Surrogate-model predictions

crystal	case	method	result
β-silicon carbide	Te_Si–Ni_Si center	ML-estimated HSE	binding energy Eb for (Ni_Si–Te_Si)^•• formed from Ni_Si^× + Te_Si^•• (> 0 is attractive) 0.11 eV
monoclinic gallium(III) oxide	Ni_i–In_Ga center	surrogate HSE	binding energy Eb for (In_Ga–Ni_i)^•• formed from In_Ga^× + Ni_i^•• (> 0 is attractive) -0.04 eV